Surrogate-model predictions

With surrogate r2SCAN+rVV10, we obtain for LaCu2(10-11) (P6/mmm) grown on SrGa4O7(110) (C2/c) (remark: this method failed a lab check: work of separation) a work per unit area to separate the interface into two free surfaces of 2.12 J m⁻².
Calculations on In(101) (I4/mmm) grown on Nb(100) (Im-3m) with surrogate r2SCAN+rVV10 yield a work per unit area to separate the interface into two free surfaces of 2.88 J m⁻².
With surrogate r2SCAN+rVV10, we obtain for Ag3Sn(100) (Pmmn) grown on Pd3Te2(010) (Cmcm) a work per unit area to separate the interface into two free surfaces of 1.7 J m⁻².
Calculations on I4/mmm MoSi2(001) on P21/c Ag2SiS3(001) with surrogate r2SCAN+rVV10 (remark: this method failed a lab check: work of separation) yield a work per unit area to separate the interface into two free surfaces of 1.15 J m⁻².
Calculations on P63/mcm Ti5Si3(10-10) on Fm-3m Rh(100) with surrogate r2SCAN+rVV10 yield a work per unit area to separate the interface into two free surfaces of 5.74 J m⁻².
Calculations on Al2O3(0001) (R-3c) grown on CuBr(100) (F-43m) with surrogate r2SCAN+rVV10 yield a work per unit area to separate the interface into two free surfaces of 0.62 J m⁻².
Calculations on Fm-3m ThSe(100) on Pnma BiCuS2(001) with surrogate r2SCAN+rVV10 (remark: this method failed a lab check: work of separation) yield a work per unit area to separate the interface into two free surfaces of 2.01 J m⁻².
Calculations on Mo5Si3(110) (I4/mcm) grown on CoAl(110) (Pm-3m) with surrogate r2SCAN+rVV10 yield a work per unit area to separate the interface into two free surfaces of 3.98 J m⁻².